Throughout this document, values are a machine-learned model's estimates of what the named functional would produce, not calculations or measurements. Some random noise has been added.

With estimated HSE06, the binding energy (cost of moving the two defects far apart, all species neutral) for the 1NN complex of Na at an interstitial site with one Hf atom in an interstitial position in SnO is about 0.9 eV.
For the first-neighbour pair formed by Nb occupying one Si site and Y occupying one Ge site in SiGe (F-43m), the pair binding strength (energy by which the neutral pair lies below its separate neutral constituents) at the estimated HSE06 level of theory is about 3.4 eV.
Applied to the first-neighbour pair formed by a single Ni interstitial and the C_Se substitutional defect in bulk 2H-WSe2 (remark: all defects neutral), estimated HSE06 gives the pairwise binding energy as 1.6 eV.
When the first-neighbour pair formed by Ta on the Ge sublattice and an extra vanadium atom between lattice sites in quartz-type GeO2 (remark: all defects neutral) is treated with estimated HSE06, the defect-defect binding energy is 0.5 eV.
For a single S atom replacing Si at the buried interface of Na (bcc)-covered Si(110) (remark: an idealized interface), we find the estimated r2SCAN bulk-to-interface transfer energy (dopant energy at the best interface site minus that in the semiconductor) to be -2.73 eV.
Checked the estimated HSE06 interstitial detachment energy (cost of moving the added interstitial far from the cluster, all species neutral) for a dopant-vacancy complex of composition Sb3V in Ge (Fd-3m) after capturing an extra H atom between lattice sites and got 2.08 eV.
Method: estimated HSE06; property: neutral-state binding energy; structure: the nearest-neighbour configuration of a single C interstitial and Li substituting for Ge in SiGe, ordered as zinc blende (the real alloy is random); value: about 3.77 eV.
The neutral-state binding energy for the Pd interstitial as a nearest neighbour of the Cd-on-Ge substitution in Ge (Fd-3m), according to estimated HSE06, is 1.4 eV.
Result for W at a site normally held by Ge with one Mn atom in an interstitial position as its nearest neighbour in Ge (Fd-3m), estimated HSE06 level, pair binding strength (energy by which the neutral pair lies below its separate neutral constituents): 2.1 eV.
What does estimated r2SCAN give for the interfacial segregation energy of a single Al atom replacing Ge at the junction of Ag and Ge(111) (remark: an idealized interface)? 0.0 eV.
If you need the binding energy (drop in energy from two distant neutral defects to one neutral pair) for the nearest-neighbour configuration of an interstitial O atom and Sc at an interstitial site in GeO2 (P42/mnm), estimated HSE06 gives 2.5 eV.
In the estimated HSE06 description of Re substituting for Ti with Ag on the Ti sublattice as its nearest neighbour in rutile TiO2, the pair binding energy (neutral charge states, negative if unbound) is 2.52 eV.
With the estimated r2SCAN functional, the segregation energy per atom (most stable interface position minus a position inside the semiconductor) for one Zn atom in place of a host Si atom at the boundary between SiGe(001) and a film of Cr3Si (remark: an idealized interface) works out to -1.5 eV.
System: an interstitial Li atom at the interface that Si(110) forms with VSi2 (CrSi2 type) (remark: an idealized interface); functional: estimated r2SCAN; dopant segregation energy: -0.7 eV.
The entry for an interstitial Hf atom with Bi on the Si sublattice as its nearest neighbour in SiGe, ordered as zinc blende (the real alloy is random) (remark: all defects neutral) records the estimated HSE06 pairwise binding energy as -0.15 eV.
Going by estimated HSE06, the pair stabilization energy (energy saved by combining two neutral defects into a neutral complex) for diamond with one Ru atom in an interstitial position sitting right next to Mn substituting for C should be 5.1 eV.
